ML estimates for materials that may not exist (not first-principles results):

| formula | symmetry | method | imaginary part of the dielectric constant due to interband transitions at 5 eV |
|---|---|---|---|
| MgSc₄Ta₃Al₆As | P6₃mc | ML-r2SCAN | 9.8 |